Nickel-site aluminum (AlNi) in Zr<sub>3</sub>Ni<sub>2</sub>O<sub>8</sub> (C2/m) (at the allowed chemical potentials that minimize its formation energy) was studied in ML-r2SCAN with HSE06 band edges (remark: further charges may be stable), where its ΔH<sub>f</sub> (E<sub>F</sub> = E<sub>VBM</sub> + E<sub>g</sub>/2) equals 0.26 eV.
Gallium-site chromium (CrGa) in GaBaF<sub>5</sub> (P2<sub>1</sub>2<sub>1</sub>2<sub>1</sub>) (at the allowed chemical potentials that minimize its formation energy) was studied in ML-r2SCAN with HSE06 band edges (remark: further charges may be stable), where its ΔH<sub>f</sub> (E<sub>F</sub> = E<sub>VBM</sub> + E<sub>g</sub>/2) equals -0.30 eV.
Within ML-r2SCAN with HSE06 band edges, tantalum-site titanium (TiTa) in TaTlS<sub>3</sub> (Pnma) (at the allowed chemical potentials that minimize its formation energy) (remark: further charges may be stable) is found to have a ΔH<sub>f</sub> (E<sub>F</sub> = E<sub>VBM</sub> + E<sub>g</sub>/2) of 0.40 eV.
Within ML-r2SCAN with HSE06 band edges, barium-site praseodymium (PrBa) in BaGeO<sub>3</sub> (R-3m) (at the allowed chemical potentials that minimize its formation energy) (remark: further charges may be stable) is found to have a ΔH<sub>f</sub> (E<sub>F</sub> = E<sub>VBM</sub> + E<sub>g</sub>/2) of -0.83 eV.
Oxygen-site fluorine (FO) in LuLaO<sub>3</sub> (Pnma) (at the allowed chemical potentials that minimize its formation energy) was studied in ML-r2SCAN with HSE06 band edges (remark: further charges may be stable), where its ΔH<sub>f</sub> (E<sub>F</sub> = E<sub>VBM</sub> + E<sub>g</sub>/2) equals -0.60 eV.
Within ML-r2SCAN with HSE06 band edges, F on O's site in SrMoO4 (P21/c) (in the growth that favours it most) (remark: further charges may be stable) is found to have a ΔH<sub>f</sub> (E<sub>F</sub> = E<sub>VBM</sub> + E<sub>g</sub>/2) of 0.19 eV.
Within ML-r2SCAN with HSE06 band edges, interstitial nickel (Ni<sub>i</sub>) in triclinic CaSi<sub>2</sub>O<sub>5</sub> (at the allowed chemical potentials that minimize its formation energy) (remark: further charges may be stable) is found to have a ΔH<sub>f</sub> (E<sub>F</sub> = E<sub>VBM</sub> + E<sub>g</sub>/2) of 3.51 eV.
Tellurium-site arsenic (AsTe) in TeO<sub>2</sub> (P4<sub>1</sub>2<sub>1</sub>2) (at the allowed chemical potentials that minimize its formation energy) was studied in ML-r2SCAN with HSE06 band edges (remark: further charges may be stable), where its ΔH<sub>f</sub> (E<sub>F</sub> = E<sub>VBM</sub> + E<sub>g</sub>/2) equals 0.51 eV.